Estimates, from a fitted model

For each compound: ML-estimated band gap [eV]; ML-estimated highest optical phonon frequency [cm^-1]; ML-estimated Debye temperature θ_D [K]; ML-estimated enthalpy of formation [eV/atom]; ML-estimated thermal conductivity [W m⁻¹ K⁻¹]
Li3ZnB5O10: 4.69, 1400, 545, -2.55, 2.91
YSc3B4O12: 6.20, 1300, 629, -3.37, 7.7
Ge0.4Pb0.6Se0.9S0.1: 0.78, 250, 174, -0.41, 0.440
Fe0.8Al1.2O3: 2.49, 800, 734, -2.74, 9.4
Gd1.7La0.3O3: 5.61, 590, 376, -3.79, 2.69
Cs0.06Rb1.94ZrH6O6: 5.52, 3100, 315, -1.80, 1.06
Pt0.9Rh0.1CrTaO6: 1.91, 860, 484, -2.06, 9.3
Zn0.26Cd0.74S: 2.64, 320, 241, -0.83, 5.7